This document contains no calculations or measurements, only machine-learned estimates of what each named method would give. Some random noise has been added.

For Ni at an interstitial site in the interfacial region of Ni3Ge/Si(111) (remark: an idealized interface), the dopant segregation energy at the estimated r2SCAN level of theory is -1.4 eV.
For the segregation energy for Ag at an interstitial site at the interface between NiSi2 and Ge(110) (remark: an idealized interface), the estimated r2SCAN value is -1.15 eV.
The estimated r2SCAN segregation energy (negative when the best interface site is more stable than a site inside the semiconductor) for Ga substituting for Ge at the junction of amorphous Ho0.7Si0.3O1.41N0.16 and Ge(001) (remark: an idealized interface; a learned potential made the glass) is 0.1 eV.
The segregation energy (minimum dopant energy over interface sites minus its energy within the semiconductor) obtained with estimated r2SCAN for ZrSi2 on Ge(110) with B at a site normally held by Ge at the interface (remark: an idealized interface) is -0.07 eV.
Note that the estimated r2SCAN interfacial dopant segregation energy for the NbNi3 (relaxed from COD 1522733)/Si(111) interface with one Se atom in place of a host Si atom (remark: an idealized interface) is -1.3 eV.
[estimated r2SCAN] The dopant segregation energy for the F_i defect at the interface of Ge(001) with an overlayer of Nb (remark: an idealized interface) is -1.6 eV.
What does estimated r2SCAN give for the segregation energy (energy change on moving the dopant from inside the semiconductor to its most stable interface site) of Hf at an interstitial site at the interface of Au on Si(111) (remark: an idealized interface)? -3.1 eV.
System: a substitutional Si atom where HfAl3 (D023) meets Ge(110) (remark: an idealized interface); functional: estimated r2SCAN; interfacial segregation energy (energy at the preferred interface site, taking the semiconductor interior as zero): -0.2 eV.
Estimated r2SCAN puts the interface segregation energy for Ti3Pt5 on Si(110) with Sn substituting for Si at the interface (remark: an idealized interface) at -0.4 eV.
We report the estimated r2SCAN segregation energy (minimum dopant energy over interface sites minus its energy within the semiconductor) for the IrO2 (rutile type)/Si(001) heterointerface hosting Zr at an interstitial site (remark: an idealized interface) as -2.08 eV.
Estimated segregation energy per atom (most stable interface position minus a position inside the semiconductor) for P on a host lattice site at the HfSn (relaxed from COD 2310242)/SiGe(110) interface (remark: an idealized interface) (estimated r2SCAN): -1.80 eV.
As for an interstitial Mo atom sitting between the Sn (white tin) film and the Si(110) surface (remark: an idealized interface), the segregation energy (minimum dopant energy over interface sites minus its energy within the semiconductor) with estimated r2SCAN comes out at -1.30 eV.
Estimated r2SCAN segregation energy (final minus initial energy as the dopant leaves the semiconductor interior for the best interface site) for a single Cr interstitial in the interfacial region of Zr (hcp)/Si(111) (remark: an idealized interface): -2.31 eV.
The estimated r2SCAN prediction for the interface segregation energy (lowest-energy interface site minus semiconductor bulk site) of an extra Pd atom between lattice sites at the amorphous Ga2O3/Ge(001) interface (remark: an idealized interface; a learned potential made the glass) is about -0.1 eV.
As for an interface between Yb3Ge5 and Ge(001) containing the Pt interstitial (remark: an idealized interface), the solute segregation energy (energy with the dopant at its preferred interface site less that with it in the semiconductor) with estimated r2SCAN comes out at -3.3 eV.
Estimated r2SCAN interface segregation energy (lowest-energy interface site minus semiconductor bulk site) for one F atom in an interstitial position at the interface between HfAl3 and Ge(110) (remark: an idealized interface): -1.64 eV.
Going by estimated r2SCAN, the dopant segregation energy (best interface site relative to the semiconductor interior, negative if the interface is preferred) for an interstitial Cu atom at the plane of contact between Ir (fcc) and Si(001) (remark: an idealized interface) should be -1.45 eV.
